A machine-learned model estimated all of the following values to approximate the stated functional; they are not calculations or measurements. Some random noise has been added.

According to estimated r2SCAN, the relaxed work of separation (cost per unit area of detaching the film, with the impurity on the more favourable face) for the Rh(001)-on-fluorite-type CaF2(111) interface carrying 2.0 atoms/nm² of O (remark: not checked against measurements) equals 0.5 J/m².
In this work, the bulk-to-interface transfer energy (dopant energy at the best interface site minus that in the semiconductor) for the Nb/SiGe(110) heterointerface hosting B on the Si sublattice (remark: an idealized interface) at the estimated r2SCAN level is -0.5 eV.
The estimated r2SCAN result for the work of separation after relaxation of Ag(111) on OsO2(101) (rutile structure) with 12.3 H atoms per square nanometre trapped beneath the film (remark: not checked against measurements) is about 0.0 J/m².
[estimated r2SCAN] The interface segregation energy (lowest-energy interface site minus semiconductor bulk site) for B substituting for Ge at an interface site in the VGe2/Ge(110) stack (remark: an idealized interface) is -0.57 eV.
According to estimated r2SCAN, the relaxed interfacial work of separation for the interface between TiAl(101) and NiGe(111) (MnP structure) containing C at an areal density of 11.4 nm^-2 (remark: not checked against measurements) equals about 1.3 J/m².
We report the estimated r2SCAN segregation energy (best interface site versus semiconductor bulk, negative values favour pile-up) for an interface between TaRu and Ge(001) containing one Li atom in an interstitial position (remark: an idealized interface) as -0.65 eV.
Q: What is the estimated r2SCAN interface segregation energy for the Mn interstitial at an interface site in the Au (fcc)/Si(110) stack (remark: an idealized interface)? A: -0.94 eV.
Result for the W vacancy and the Fe_i defect side by side in WS2 (P63/mmc), estimated HSE06 level, complex binding energy (sum of the two neutral formation energies minus that of the neutral pair): 3.8 eV.
In estimated HSE06, the capture energy (drop in energy on adding one neutral interstitial to the neutral cluster) associated with a vacant site bordered by one Te in substitutional positions in silicon with an interstitial H atom attached is 2.4 eV.
Entry for the Pt_i defect and La substituting for Al on neighbouring sites in wurtzite AlN (remark: all defects neutral): estimated HSE06 defect-pair binding energy = 0.6 eV.
